Task: estimate the ML-r2SCAN+rVV10 with HSE06 band edges result for a Na2S(111) [Fm-3m]/ScAlO3(100) [Pnma] junction.
Answer: E_c(film) - E_c(substrate) -1.06 eV

Q: What does ML-r2SCAN+U give for trigonal ZnCo2F6 (zinc cobalt fluoride) (P-31m)?
A: The hole mass parallel to the c-axis is 11.2 m_0.